Estimated by a model fitted to DFT

{"formula": "tetragonal Pt2Si(100)/orthorhombic FeSe2(101) junction", "xc": "estimated r²SCAN+rVV10", "remark": "this method failed a lab check: work of separation", "work of separation W_sep [J m-2]": 1.48}
{"formula": "orthorhombic Sr2Si(001)/orthorhombic BaCu4S3(010) junction", "xc": "estimated r²SCAN+rVV10", "work of separation W_sep [J m-2]": 1.01}
{"formula": "cubic Cr3Si(111)/cubic NiSi2(111) junction", "xc": "estimated r²SCAN+rVV10", "work of separation W_sep [J m-2]": 4.4}
{"formula": "P63/mmc Ru(0001) on P4/mbm Mo3B2(110)", "xc": "estimated r²SCAN+rVV10", "work of separation W_sep [J m-2]": 5.87}